According to ML-r2SCAN, triclinic LuZr2Ag2RhS8 (P1, no. 1) (remark: without LO-TO splitting) has a maximum zone-center phonon frequency (no LO-TO splitting) of 365 1/cm. According to ML-r2SCAN+rVV10, Mg3CdSn4S10 (I-42m) (remark: without LO-TO splitting) has a maximum zone-center phonon frequency (no LO-TO splitting) of 349 1/cm. According to ML-r2SCAN, rhombohedral Sn6Sb2Ru2Pt9 (R-3m, no. 166) (remark: without LO-TO splitting) has a maximum zone-center phonon frequency (no LO-TO splitting) of 224 1/cm. According to ML-r2SCAN, monoclinic Ba2CaWO6 (P21/c, no. 14) (remark: without LO-TO splitting) has a maximum zone-center phonon frequency (no LO-TO splitting) of 822 1/cm. According to ML-r2SCAN+rVV10, monoclinic Na3USn2Se6 (C2/m, no. 12) (remark: without LO-TO splitting) has a maximum zone-center phonon frequency (no LO-TO splitting) of 216 1/cm. According to ML-r2SCAN+U, Mg7Mn5O12 (C2221) (remark: without LO-TO splitting) has a maximum zone-center phonon frequency (no LO-TO splitting) of 605 1/cm. At the ML-r2SCAN level, AgHfO(VO4) (C2/c) (remark: without LO-TO splitting) shows a maximum zone-center phonon frequency (no LO-TO splitting) of 932 1/cm. At the ML-r2SCAN level, hexagonal Ho3BeSbSe7 (P63, no. 173) (remark: without LO-TO splitting) shows a maximum zone-center phonon frequency (no LO-TO splitting) of 447 1/cm. According to ML-r2SCAN+rVV10, trigonal CsScTeSe (P-3m1, no. 164) (remark: without LO-TO splitting) has a maximum zone-center phonon frequency (no LO-TO splitting) of 250 1/cm. According to ML-r2SCAN+U, Cu2(OH)3Cl (P21/m) (remark: without LO-TO splitting) has a maximum zone-center phonon frequency (no LO-TO splitting) of 3637 1/cm. At the ML-r2SCAN level, K5Pr4Si4O16F (I-4) (remark: without LO-TO splitting) shows a maximum zone-center phonon frequency (no LO-TO splitting) of 962 1/cm. At the ML-r2SCAN level, Ba3H2As4O14 (C2/c) (remark: without LO-TO splitting) shows a maximum zone-center phonon frequency (no LO-TO splitting) of 2629 1/cm.